Surrogate-model predictions

Task: estimate the ML-r²SCAN+rVV10 result for β-silicon nitride-type Si3N4(0001) covered by Bi(0001) (remark: this method failed its lab check).
Answer: work of separation 0.49 J/m²

Q: What does ML-r²SCAN+rVV10 give for tetragonal GeO2(101)/Na2S(111)?
A: The work of separation is 0.46 J/m².

Q: What does ML-r²SCAN+rVV10 give for TaGe2(0001)/Zr(0001)?
A: The work of separation is 4.02 J/m².

Q: What does ML-r²SCAN+rVV10 give for R-3m CuAlO2(01-12) on Pm-3m BaSnO3(110)?
A: The work of separation is 1.65 J/m².

Q: What does ML-r²SCAN+rVV10 give for B-terminated HfB2(0001) covered by Li(110) (remark: this method has passed no lab check, and failed one on pairs that react)?
A: The work of separation is 4.31 J/m².

Q: What does ML-r²SCAN+rVV10 give for LaRh2(100)/Zr(10-10)?
A: The work of separation is 4.04 J/m².

Q: What does ML-r²SCAN+rVV10 give for P63/mcm Ti5Si3(0001) on P63/mmc Ho(10-11)?
A: The work of separation is 3 J/m².

Task: estimate the ML-r²SCAN+rVV10 result for Au(111)/SrO2(001) (remark: this method failed a lab check: work of separation).
Answer: work of separation 0.68 J/m²